Neural-network predictions for known or invented materials:

crystal; space group; case; theory; remark; result
Mg2CdBe2Te5; No. 5; (30-1) facet; ML-r2SCAN+rVV10; -; ionization energy 5.78 eV
(SiO2)0.649(TiO2)0.186(BaO)0.134(B2O3)0.031 glass; -; -; ML-r2SCAN+rVV10; a learned potential made the glass; dens. 2.94 g/cc
Ti2CSb; No. 194; (10-10) facet; ML-DFT (r2SCAN); -; surface energy per unit area 1.29 J/m²
non-crystalline Co52Fe11Ga8B29; -; -; ML-DFT (r2SCAN); a learned potential made the glass; dens. 7.90 g/cc
Ca2MnCuAg2F12; No. 1; -; ML-DFT (r2SCAN); -; hole effective mass 9.2 m0
Ag2MgGeO4; I-4; interstitial H; ML-hybrid DFT (HSE06); further charges may be stable; (+/0) level relative to the valence band maximum 1.93 eV
Ti4CO; No. 109; (101) facet; ML-DFT (r2SCAN); -; surface energy per unit area 2.40 J/m²
Sr3P14; No. 14; C-on-P substitution; ML-DD-RSH-CAM; further charges may be stable; (0/−) level relative to the valence band maximum 0.89 eV
Cu2SiS3; Cc; Ga on Si's site; ML-r2SCAN with HSE06 band edges; further charges may be stable; (0/−) level relative to the valence band maximum 0.13 eV
(SiO2)0.756(B2O3)0.093(Al2O3)0.07(TiO2)0.081 glass; -; -; ML-r2SCAN+rVV10; a learned potential made the glass; dens. 2.28 g/cc
Sr6Zn3Ni6Pt4Au2; Pmmm; neutral Ni vacancy, Ni-rich; ML-DFT (r2SCAN); -; defect formation energy 0.29 eV
Be2C; No. 225; B-on-C substitution, under the most favorable growth conditions for the defect; ML-r2SCAN with HSE06 band edges; further charges may be stable; formation energy ΔE_f with the Fermi level at the center of the bandgap 0.64 eV
Be3In2O4; No. 121; -; ML-DFT (PBEsol); -; modulus of rigidity (G) 50 GPa
Si0.82La0.18O0.378N1.021 glass; -; -; ML-r2SCAN with HSE06's shift; "a learned potential made the glass; this method failed a lab check"; estimated E_g (Tauc) 4.41 eV
K2Mo2O7; No. 64; -; ML-hybrid DFT (HSE06); -; estimated bandgap energy 5.04 eV
amorphous Si78Ca22 oxynitride with 38% N; -; -; ML-r2SCAN with HSE06's shift; "a learned potential made the glass; this method failed a lab check"; estimated E_g (Tauc) 5.34 eV
GdAl3Ru4O12; P2/m; -; ML-DFT (r2SCAN); without LO-TO splitting; highest phonon wavenumber at q = 0 (without LO–TO splitting) 745 1/cm
CaSnO3/PbHfxTi1−xO3 (x = 0.25) heterojunction grown on Ba0.5Sr0.5TiO3(001); -; -; an ML model of a dielectric-dependent hybrid + SOC; this method failed a lab check; valence band lineup (CaSnO3 measured from PbHf0.25Ti0.75O3) -1.86 eV
GaAlSe3; P-3m1; interstitial H, in the growth that favours it most; ML-r2SCAN+rVV10 with HSE06 band edges; further charges may be stable; formation energy ΔE_f with the Fermi level at the center of the bandgap 1.04 eV
Nd2HfVO6; P21/c; -; ML-hybrid DFT (HSE06); -; heat of formation -3.37 eV/atom
K2NaCo(NO2)6; No. 202; -; ML-r2SCAN+U; -; heat of formation -0.83 eV/atom
Y10Al6Ge5PtAu8; No. 164; -; ML-DFT (r2SCAN); -; intraband plasma frequency 2.45 eV
Sr2Sn3PPt12; No. 143; -; ML-DFT (r2SCAN); -; incompressibility 147 GPa
Ca3SrBiO6; No. 2; T = 300 K; ML-DFT (r2SCAN); -; lattice thermal conductivity without isotope scattering 2.28 W/mK
Al0.6875Ga0.3125As/Ge on GaAs(001); -; -; ML-HSE06 + SOC; this method failed a lab check; valence band lineup (Al0.6875Ga0.3125As measured from Ge) -1.02 eV
MgAl2Se4(0001) [R-3m] covered by MgB2(0001) [P6/mmm]; -; -; ML-r2SCAN+rVV10 with HSE06 band edges; this method failed a lab check; n-type Schottky barrier 0.81 eV
amorphous Si43Co32P15Ti10; -; -; ML-DFT (r2SCAN); "a learned potential made the glass; the modulus is about 15% above a fully relaxed glass's"; E-modulus 165 GPa
Pt3Sn(111) on a Mg-ended MgB2(0001) (aluminium diboride type) substrate; -; -; ML-r2SCAN+rVV10; this method failed a lab check; work of separation W_sep 3.47 J/m²
VCu; No. 63; (111) facet; ML-RPBE; -; H adsorption energy (RPBE) -0.67 eV
La4Cr3Co; No. 25; -; ML-DFT (r2SCAN); -; intraband plasma frequency 1.88 eV
KTaO3/PbZrxTi1−xO3 (x = 0.5) heterojunction grown on BaSnO3(001); -; -; an ML model of a dielectric-dependent hybrid + SOC; this method failed a lab check; valence band lineup (KTaO3 measured from PbZr0.5Ti0.5O3) -0.73 eV
1L-SnS2/Al(110); -; -; ML-r2SCAN+rVV10; -; unrelaxed work of adhesion 7.56 J/m²